Output of a DFT surrogate.

Calculations on RaSe in Fm3̄m (temperature: 300) with ML-r2SCAN yield a direction-averaged phonon thermal conductivity of the isotopically pure crystal at 300 K from the Boltzmann transport equation with r2SCAN of 6.6 W/m·K.
Calculations on a-C-Ge-Sb (28 at.% Ge and 15 at.% Sb, balance C) with ML-r2SCAN+D3 (remark: a learned potential made the glass) yield a formation energy E_f of -0.66 eV per atom.
With ML-r2SCAN, we obtain for AuS₁₀Si₂Sn₅ in Pnma a m_h of 1.53 m_e.
With ML-r2SCAN, we obtain for Bi₃C₂Hf₃Sc₂Y₂ in R3̄m a G of 52 GPa.
Calculations on the (110) surface of Pd2IrO6 in P42/mnm with ML-r2SCAN yield an E_surf of 1.23 J/m2.
Calculations on Nb on Sn's site in SnO2 in P42/mnm with ML-DD-RSH-CAM (remark: further charges may be stable) yield a donor level (+1/0) above E_v of 3.65 eV.
Calculations on silver (111) on top of indium tantalate (1̄11) with ML-r2SCAN+rVV10 with HSE06 band edges yield an n-type barrier height of 2.15 eV.
Calculations on the (114) surface of NbNi₂Sc₆ in Immm with ML-r2SCAN yield an E_surf of 1.48 J/m2.
Calculations on amorphous In40Fe41Al19 oxide with ML-r2SCAN (remark: a learned potential made the glass) yield a static dielectric constant of 14.2.
With an ML model of a dielectric-dependent hybrid + spin-orbit coupling, we obtain for the junction between lead hafnate and strontium zirconate, (001) orientation, at the in-plane lattice constant of PrScO₃ (remark: this method failed a lab check) a VBO (PbHfO₃ − SrZrO₃) of 1.30 eV.
Calculations on La4InSn5 in Immm with ML-r2SCAN yield a plasma energy of 2.72 eV.
Calculations on the (101) surface of CuGe₂P₃ in Imm2 with ML-r2SCAN yield an energy of adsorption of COOH (r²SCAN meta-GGA) of -1.10 eV.